Estimated by a model fitted to DFT

According to ML-r2SCAN+rVV10, Pm-3m MgAu(110) on Cmc21 Mg2PN3(100) (remark: this method failed a lab check: work of separation) has a work of separation of 1.09 J/m².

At the ML-r2SCAN+rVV10 level, BaO(100) covered by AlInN2(100) [wurtzite (11-20)] shows a work of separation of 2.11 J/m².

According to ML-r2SCAN+rVV10, CrSi2(10-10) covered by hexagonal C(0001) (remark: this method failed a lab check: work of separation) has a work of separation of 1.02 J/m².

At the ML-r2SCAN+rVV10 level, TiW(110) [bcc (110)] covered by Nb3Sn(110) shows a work of separation of 4.73 J/m².

At the ML-r2SCAN+rVV10 level, the Al3Sc(111)/RuO2(101) interface (remark: this method has passed no lab check, and failed one on pairs that react) shows a work of separation of 4.17 J/m².

According to ML-r2SCAN+rVV10, MoSe2(0001) covered by CoSi2(111) (remark: this method failed a lab check: work of separation) has a work of separation of 0.46 J/m².

At the ML-r2SCAN+rVV10 level, Fm-3m HfB12(111) on P-3c1 Mg4Nb2O9(0001) (remark: this method failed a lab check: work of separation) shows a work of separation of 1.08 J/m².

At the ML-r2SCAN+rVV10 level, Mo(100) covered by TbMg(100) shows a work of separation of 3.31 J/m².

At the ML-r2SCAN+rVV10 level, cubic ZnS(100) covered by Cu2CdGeSe4(001) shows a work of separation of 0.61 J/m².

At the ML-r2SCAN+rVV10 level, AlInAs2(001) [zincblende (100)] covered by NdSF(001) shows a work of separation of 0.46 J/m².

According to ML-r2SCAN+rVV10, the Nb(110)/PbWO4(001) interface (remark: this method failed a lab check: a work of adhesion's change between two substrates) has a work of separation of 1.84 J/m².

At the ML-r2SCAN+rVV10 level, BaF2(111) covered by FeS2(100) shows a work of separation of 0.57 J/m².

At the ML-r2SCAN+rVV10 level, ZnSb(100) covered by Pt2B(0001) (remark: this method failed a lab check: work of separation) shows a work of separation of 2.28 J/m².

According to ML-r2SCAN+rVV10, BaSiF6(11-20) covered by Ir(111) (remark: this method failed a lab check: work of separation) has a work of separation of 0.4 J/m².

At the ML-r2SCAN+rVV10 level, the Pd(001)/MgF2(110) interface (remark: this method failed a lab check: a work of adhesion's change between two substrates) shows a work of separation of 0.63 J/m².

At the ML-r2SCAN+rVV10 level, P63/mmc PtSn(10-10) on P4/nmm BiOF(001) (remark: this method failed a lab check: work of separation) shows a work of separation of 0.36 J/m².

At the ML-r2SCAN+rVV10 level, LiPd(10-11) covered by NiSi2(110) shows a work of separation of 2.53 J/m².

According to ML-r2SCAN+rVV10, Mg(10-11) covered by TiRe(100) has a work of separation of 3.47 J/m².

At the ML-r2SCAN+rVV10 level, GaP(110) covered by Rb2Se(110) shows a work of separation of 0.57 J/m².

At the ML-r2SCAN+rVV10 level, Sr2SnS4(100) covered by Ti2GaN(0001) (remark: this method failed a lab check: work of separation) shows a work of separation of 2.83 J/m².

According to ML-r2SCAN+rVV10, trigonal GeO2(10-10) covered by YTaO4(001) has a work of separation of 2.72 J/m².

According to ML-r2SCAN+rVV10, CaSe(100) covered by Mo2B(001) (remark: this method failed a lab check: work of separation) has a work of separation of 1.32 J/m².

At the ML-r2SCAN+rVV10 level, Fe2B(001) covered by V3Sn(100) shows a work of separation of 5.13 J/m².

According to ML-r2SCAN+rVV10, Fdd2 Au2O3(100) on Fm-3m PbS(111) has a work of separation of 1.24 J/m².

According to ML-r2SCAN+rVV10, the Ir(111)/ZrN(110) interface (remark: this method has passed no lab check, and failed one on pairs that react) has a work of separation of 3.93 J/m².

At the ML-r2SCAN+rVV10 level, ZnAl2S4(110) covered by LaSn3(110) (remark: this method failed a lab check: work of separation) shows a work of separation of 1.03 J/m².

According to ML-r2SCAN+rVV10, F-43m AlP(111)A on R-3m GaGeTe(0001) has a work of separation of 0.43 J/m².

At the ML-r2SCAN+rVV10 level, ZrRh3(111) covered by HfB2(0001) shows a work of separation of 5.36 J/m².

At the ML-r2SCAN+rVV10 level, Fd-3m LaRh2(110) on P4/mcc TaTe4(110) shows a work of separation of 2.09 J/m².

At the ML-r2SCAN+rVV10 level, Pd2Si(11-21) covered by Sm(0001) shows a work of separation of 3.01 J/m².

At the ML-r2SCAN+rVV10 level, the Sc(0001)/K-terminated KMgF3(001) interface (remark: this method failed a lab check: a work of adhesion's change between two substrates) shows a work of separation of 0.59 J/m².

At the ML-r2SCAN+rVV10 level, Ir3Si(101) covered by TaC(100) shows a work of separation of 3.42 J/m².